# ML estimates (not calculations)

formula & space group & method & V-number \\
\hline
C12H6MgF2N2O4 & C2/c & ML-r²SCAN+rVV10 shifted to the HSE06 gap & 24.4 \\
RuAsSe & Pc, #7 & ML-r²SCAN shifted to the HSE06 gap & 7.7 \\
YCuP10H11C4Cl4 & P-1 & ML-r²SCAN+rVV10 shifted to the HSE06 gap & 18.6 \\
Ba4AcPrSb2O12 & P1 & ML-r²SCAN shifted to the HSE06 gap & 41.8 \\
Zn$_6$Tl$_2$Sr$_3$Cs$_6$S$_{17}$ & P$\bar{1}$, #2 & ML-r²SCAN+rVV10 shifted to the HSE06 gap & 9.3 \\
RbBCl$_4$ & Pnma, #62 & ML-r²SCAN+U+rVV10 shifted to the HSE06 gap & 56.0 \\
HgCa$_3$O$_4$ & Pmmn, #59 & ML-r²SCAN+rVV10 shifted to the HSE06 gap & 14.2 \\
RbKSi$_2$O$_5$ & P2$_1$/c, #14 & ML-r²SCAN shifted to the HSE06 gap & 72 \\
TiBi$_2$O$_5$ & P$\bar{1}$, #2 & ML-r²SCAN shifted to the HSE06 gap & 20.6 \\
GaBiO$_3$ & P6$_3$/mmc, #194 & ML-r²SCAN shifted to the HSE06 gap & 19.8 \\
C$_3$H$_8$NO$_6$SbZn & P2$_1$/c, #14 & ML-r²SCAN+rVV10 shifted to the HSE06 gap & 53.8 \\
YTlRb$_2$F$_6$ & P2$_1$/c, #14 & ML-r²SCAN shifted to the HSE06 gap & 45.1 \\
Cd$_2$Sb$_3$I & C2/c, #15 & ML-r²SCAN+rVV10 shifted to the HSE06 gap & 5.66 \\
HfNa$_2$SrF$_8$ & Pmmm, #47 & ML-r²SCAN shifted to the HSE06 gap & 100 \\
Hf$_7$H$_6$N$_6$O$_6$ & P$\bar{1}$, #2 & ML-r²SCAN+rVV10 shifted to the HSE06 gap & 23.1 \\
CdPbSrO$_2$Br$_2$ & Cm, #8 & ML-r²SCAN shifted to the HSE06 gap & 20.3 \\
C$_8$H$_{12}$CdN$_8$O$_4$ & P2$_1$/c, #14 & ML-r²SCAN+rVV10 shifted to the HSE06 gap & 27.0 \\
VMn$_2$NaH$_3$S$_4$ & C2/m, #12 & ML-r²SCAN+rVV10 shifted to the HSE06 gap & 8.6 \\
VSnAuF$_6$ & P1, #1 & ML-r²SCAN+U+rVV10 shifted to the HSE06 gap & 18.9 \\
PbBa$_2$O$_3$ & Cmcm, #63 & ML-r²SCAN shifted to the HSE06 gap & 13.5 \\
GdGeBi$_2$F$_{13}$ & I4/mmm, #139 & ML-r²SCAN shifted to the HSE06 gap & 54.3 \\
Mn$_3$TeO$_4$ & P2/c, #13 & ML-r²SCAN shifted to the HSE06 gap & 7.7 \\
ZrSrTeO$_6$ & P312, #149 & ML-r²SCAN shifted to the HSE06 gap & 41.6 \\
PtHf$_3$Pu$_3$Ba$_7$O$_{21}$ & P$\bar{1}$, #2 & ML-r²SCAN shifted to the HSE06 gap & 24.8 \\
Cs3Tl3CdTe3S2 & Pnma & ML-r²SCAN shifted to the HSE06 gap & 5.51 \\
ordered KBr$_{0.2}$Cl$_{0.8}$ & C2/m, #12 & ML-r²SCAN+rVV10 shifted to the HSE06 gap & 48.3 \\
MnLa$_3$O$_6$ & P$\bar{1}$, #2 & ML-r²SCAN+U shifted to the HSE06 gap & 23.7 \\
SnMg$_2$F$_6$ & P$\bar{3}$1m, #162 & ML-r²SCAN shifted to the HSE06 gap & 34.1 \\
MnRbGeCl$_5$ & C2/c, #15 & ML-r²SCAN+U+rVV10 shifted to the HSE06 gap & 19.0 \\
TcBeH$_9$ & Pm, #6 & ML-r²SCAN shifted to the HSE06 gap & 29.2 \\
ReFr$_3$Na$_2$O$_6$ & C2/m, #12 & ML-r²SCAN shifted to the HSE06 gap & 14.2 \\
HgK$_2$I$_2$F$_2$ & I4/mmm, #139 & ML-r²SCAN shifted to the HSE06 gap + SOC & 15.4 \\